Learned estimates of DFT results for real and hypothetical materials (not simulated directly).

Crystal; Space group; Case; Functional; Median lifetime (heat carriers) [ps]
Sr5Mg3S8; No. 166; T/K = 300; ML-r2SCAN+rVV10; 5.7
Sr3YbRhO6; R-3c; at 300 K; ML-r2SCAN meta-GGA; 9.1